Properties predicted by machine learning for possibly hypothetical materials (not calculations).

BeSnAs₂ (I4̄2d) | ML-HSEsol | optical dielectric constant: 11
Hg2TiO3 (P-1) | ML-r²SCAN (remark: without LO-TO splitting) | highest optical phonon frequency at Γ: 772 1/cm
SrCN2 (R3c) | ML-HSE06 | estimated band gap: 4.6 eV
VB (Pnma) | ML-r²SCAN | plasma energy: 3.5 eV
amorphous nitrogen-oxygen (38 at.% N and 62 at.% O, 1.779 g/cm3) | ML-r2SCAN+rVV10 (remark: a learned potential made the glass) | Young's modulus (Y): 39 GPa
InAs/ZnCdSe (50% Zn), pseudomorphic on In₀.₆₂₅Al₀.₃₇₅As(001) | ML-HSE06 with spin–orbit coupling (remark: this method failed a lab check) | VBM of InAs relative to Zn₀.₅Cd₀.₅Se: 0.9 eV
BaGeTe₂ (R3m), Ba diffusing interstitially, ion charge: 2, path: the easiest | ML-r2SCAN+rVV10 on a learned potential's paths | diffusion energy barrier: 0.5 eV
(110)-oriented In₃SbS₃ surface (Pmn2₁) | ML-r²SCAN | ionization energy: 5.7 eV
Ca₂Ga₂Se₂S₃ (P3̄m1) | ML-HSE06 | optical dielectric constant: 5.3
amorphous Sb88Al12 oxynitride with 50% N | ML-r2SCAN with HSE06's shift (remark: a learned potential made the glass; this method failed a lab check) | estimated Tauc optical gap: 2.5 eV
Ba0.5Sr0.5Hf0.25Sn0.75O3/LaScO3 on K0.5Na0.5Ta0.25Nb0.75O3(001) | an ML model of a dielectric-dependent hybrid with spin–orbit coupling (remark: this method failed a lab check) | CBM of LaScO₃ relative to Ba₀.₅Sr₀.₅Hf₀.₂₅Sn₀.₇₅O₃: 1.7 eV
film of Ti (0001) on LiCl (001) | ML-r2SCAN+rVV10 (remark: this method failed a lab check) | interfacial work of separation: 0.6 J/m2
K₃Zr₈O₈N₄ (P3̄m1) | ML-r²SCAN | B_0: 130 GPa
(110)-oriented NaSn₂F₅ surface (P4₂/nbc), from the bulk band edges | ML-r²SCAN | ionization energy: 6.1 eV
a-Ge₁₄Zr₁₀.₅Al₁₀.₅O₆₄.₉ | ML-r2SCAN+rVV10 (remark: a learned potential made the glass) | Young's modulus (Y): 107 GPa
Pd3Zn2Si (I-43d) | ML-r²SCAN | modulus of rigidity: 41 GPa
cubic Ge (100) with a CuAu-I-type MnPt (110) overlayer, lattice match 2 | ML-r2SCAN+rVV10 (remark: this method failed a lab check) | interfacial work of separation: 2.6 J/m2
(111)-oriented Au surface | ML-RPBE | E_ads(C) from RPBE: 4.4 eV
(111)-oriented Ba₃Ir surface (Cmmm) | ML-r2SCAN+rVV10 | work function φ: 2.4 eV
amorphous Bi–B–O (27.2 at.% Bi, 12.8 at.% B and 60 at.% O) | ML-r²SCAN (remark: a learned potential made the glass) | static relative permittivity ε_r: 21
film of Ag (001) on La₂SiO₅ (1̄01) | ML-r2SCAN+rVV10 with HSE06 band edges | n-type Schottky barrier: 2.8 eV
Nb₃Ge on Ge (001) | ML-r2SCAN with HSE06 band edges (remark: this method failed a lab check) | n-type Schottky barrier: 0.5 eV
hexagonal InGaO₃ (112̄0) with a cubic HgF₂ (100) overlayer, lattice match 2 | ML-r2SCAN+rVV10 (remark: this method failed a lab check) | interfacial work of separation: 1.6 J/m2
InP/Al0.375Ga0.625As0.625Sb0.375 on In0.375Al0.625As(001) | ML-HSE06 with spin–orbit coupling (remark: this method failed a lab check) | VBM of InP relative to Al₀.₃₇₅Ga₀.₆₂₅As₀.₆₂₅Sb₀.₃₇₅: -0.6 eV
cubic CoAl₂O₄ (110) with a zircon-type CaCrO₄ (101) overlayer | ML-r2SCAN+rVV10 (remark: this method failed a lab check) | interfacial work of separation: 1.2 J/m2
(131)-oriented ScRh₅ surface (Cmmm) | an ML model of the study of adsorption in HSE06+D4 (starting from r2SCAN's structures) | hydrogen adsorption energy E_ads at the HSE06-D4 level: -1.0 eV
Sr₁₀Ca₅WMo₄O₃₀ (C2/m) | ML-r²SCAN | CBM effective mass: 1.4 m_e
HfZr3GeO10 (Pnnm) | ML-r²SCAN | hole effective mass: 2.3 m_e
ZnSnN₂ (I4̄2d), Au at the Zn position | ML-HSE06 (remark: further charges may be stable) | acceptor ionization energy (0/−1): 1.0 eV
Zn3Ru on amorphous HfO2 | ML-r²SCAN (remark: a learned potential made the glass) | unrelaxed W_sep: 1.1 J/m2
Na₃CuSiAsS₇ (Pmn2₁) | ML-HSE06 | estimated band gap: 2.1 eV
Bi₃SbS₆ (P2₁/m) | ML-r2SCAN and r2SCAN+rVV10 | optical dielectric constant: 11